Rough figures, taken from calculations and perturbed at random

At the approximate HSE06 level, substitutional Mg on the Hf site in the first coordination shell of Ca at a site normally held by Hf in monoclinic HfO2 (P21/c) (remark: the host may rearrange around Ca_Hf–Mg_Hf(-2); Ca_Hf–Mg_Hf(-4) may not be converged) shows a charge transition level (-2/-4) below the conduction band minimum of 3.58 eV.
At the approximate HSE06 level, the F_O-V_La pair in hexagonal La2O3 (remark: the host may rearrange around F_O–v_La(0); F_O–v_La can rearrange into a lower defect; a level of F_O(0) may be missing; the host may rearrange around v_La(0)) shows a binding energy (positive if they attract) (between neutral defects) of 4.03 eV.
At the approximate HSE06 level, a complex of one Hf atom in place of a host Al atom and substitutional B on the Al site at nearest-neighbour separation in wurtzite AlN (P63mc) shows a Fermi-level-dependent binding energy at the valence band's top of 0.24 eV.
According to approximate HSE06, C occupying one Ge site and the P_Ge substitutional defect on neighbouring sites in diamond-cubic Ge (Fd-3m) has a binding energy (positive if they attract) (C_Ge(0) + P_Ge(+1) + e⁻ → C_Ge–P_Ge(0)) of 0.13 eV.
At the approximate HSE06 level, substitutional Si on the B site and a single Mg atom replacing B on neighbouring sites in cubic BN shows a binding energy (positive if they attract) (Mg_B(0) + Si_B(+1) → Mg_B–Si_B(+1)) of 0.45 eV.
At the approximate HSE06 level, a complex of the N-on-O substitution and the Ga monovacancy at nearest-neighbour separation in crystalline InGaZnO4, with Ga and Zn ordered in rows (remark: the host may rearrange around N_O–v_Ga(+1); the host may rearrange around N_O–v_Ga(0)) shows a +1/0 thermodynamic level (from VBM) of 2.28 eV.
According to approximate HSE06, one Au atom in place of a host Si atom immediately neighbouring a single C atom replacing Si in diamond cubic Si (Fd-3m) has a transition level above valence band (+1/0) of 0.11 eV.
At the approximate HSE06 level, substitutional S on the O site immediately neighbouring the V_O defect in wurtzite ZnO shows a pair binding energy (S_O(0) + v_O(0) → S_O–v_O(0)) of 0.33 eV.
At the approximate HSE06 level, the Be-on-Si substitution immediately neighbouring an interstitial O atom in 4H-SiC (remark: Be_Si–O_i can rearrange into a lower defect) shows a binding energy (Fermi level at mid-gap) of 0.75 eV.
According to approximate r2SCAN, interstitial La atoms [+3] in Al2O3 (C2/m) (θ-phase) has a migration barrier (along [0 1 0]) of 1.55 eV.
At the approximate HSE06 level, a complex of niobium on the zirconium site and substitutional strontium on the zirconium sublattice in monoclinic ZrO2 (P21/c) (remark: the host may rearrange around Nb_Zr–Sr_Zr(+2); a lower state of Nb_Zr–Sr_Zr(+2) may be missing; the host may rearrange around Nb_Zr–Sr_Zr(+1)) shows a position of the +2/+1 level above the VBM of 1.12 eV.
At the approximate HSE06 level, substitutional Te on the P sublattice next to Te substituting for P in zinc-blende GaP (remark: the host may rearrange around Te_P–Te_P(0)) shows a charge-neutral pair binding energy of -0.04 eV.